Estimates for ideal, clean interfaces

| crystal | functional | remark | work of separation [J/m²] |
|---|---|---|---|
| CsCl-type PrMg(110) on tetragonal MnIr(110) | ML-predicted r2SCAN+rVV10 | - | 3.12 |
| orthorhombic ScSi(010) on tetragonal K₂PtCl₄(111) | ML-predicted r2SCAN+rVV10 | this method failed a lab check: work of separation | 1.89 |
| P213 CoSi(110) on P6222 CrSi2(10-10) | ML-predicted r2SCAN+rVV10 | this method failed a lab check: work of separation | 4.02 |
| orthorhombic Ti₉Se₂(010) on cubic TaN(100) | ML-predicted r2SCAN+rVV10 | - | 2.36 |
| trigonal ZrTe₂(0001) on wurtz-stannite AgCd₂GaS₄(010) | ML-predicted r2SCAN+rVV10 | this method failed a lab check: work of separation | 0.36 |
| tetragonal SnO₂(100) on P-AuBr(001) | ML-predicted r2SCAN+rVV10 | - | 0.23 |
| R-3m LiPb(10-11) on Pnma Ca2SiO4(100) | ML-predicted r2SCAN+rVV10 | this method failed a lab check: work of separation | 1.17 |
| Pm-3m MgAu(111) on P-6m2 TaN(11-20) | ML-predicted r2SCAN+rVV10 | - | 2.7 |
| hexagonal CrSb(0001) on monoclinic NbSe₃(001) | ML-predicted r2SCAN+rVV10 | - | 1.29 |
| tetragonal MgF₂(101) on orthorhombic ScAlO₃(001) | ML-predicted r2SCAN+rVV10 | - | 1.19 |
| P4/mbm KAlF4(102) on P63/mmc LiNbO2(0001) | ML-predicted r2SCAN+rVV10 | - | 0.65 |
| tetragonal NiSi₃P₄(100) on orthorhombic YCuS₂(001) | ML-predicted r2SCAN+rVV10 | - | 0.49 |